formula, symmetry, system, theory, remark, result
CoSc₃Ge₂, "Pnma, No. 62", -, ML-r2SCAN, -, B0 91 GPa
amorphous Co89B8P3, -, -, ML-r2SCAN, a learned potential made the glass, energy of formation 0.06 eV per atom
MgBa₂Se₂F₂, "P4̄m2, No. 115", at 300 K, ML-r2SCAN, -, lattice contribution to thermal conductivity in the isotopically pure limit 4.0 W/m-K
BiKOS, "P4/nmm, No. 129", -, ML-r²SCAN+rVV10, -, modulus of rigidity (G) 27.0 GPa
"In (001)/K₂PdCl₄ (100) junction, lattice match 2", -, -, ML-r²SCAN+rVV10, this method failed a lab check, interfacial work of separation 0.18 J/m^2
Ca3Pd6Al2, Im-3m, -, ML-r2SCAN, -, B0 85 GPa
melt-quenched amorphous Hf₀.₅Al₀.₃₉Si₀.₁₁O₀.₅₇N₀.₈₂, -, -, ML-r²SCAN with HSE06's shift, a learned potential made the glass; this method failed a lab check, predicted Tauc-plot optical bandgap 3.58 eV
Zn₂La₂Ge₃, "Cmcm, No. 63", (010)-oriented surface, ML-r2SCAN, -, surface formation energy 0.83 J/m^2